# Learned estimates of DFT results (not first-principles results)

crystal  space group  method  estimated least direct gap [eV]
Co2 Hg1 Se1 Si1 Te3  Cm  ML-HSE06+D3  1.18
C15H12N6O3Co  P-1  ML-HSE  3.59
F4 H10 N2 O2 P10 U1  P-1  ML-HSE  2.70
Cu2 Ge1 O4 Zn1  Pmn2_1  ML-HSE06+D3  1.53
C11H11FN2O  P2_1  ML-HSE  4.46
Gd2AsO5  P-3  ML-r²SCAN+U  3.47
Sr3MnTi2O9  P-3m1  ML-r²SCANh  2.96
Sr3Fe2Mo2O12  P1  ML-HSE  2.89
Bi1 Rb3 S3  P2_1/c  ML-r²SCAN+rVV10  2.60
sodium peroxide (Na2O2)  Cmce  ML-HSE  4.39
Ge14 H21 N1 O4  P-1  ML-r²SCAN+rVV10  2.49
As2 Ca1 Mn2  I4/mmm  ML-r²SCAN  0.73
ZrSn3O8  Immm  ML-r²SCANh  3.39
Ag1 F6 Li1 Pd2  R3  ML-r²SCAN  1.63
Li1 O2 Y1  P2_12_12_1  ML-HSE  6.31
F5 Ga1 Rb2  P2_12_12  ML-r²SCAN+U  6.74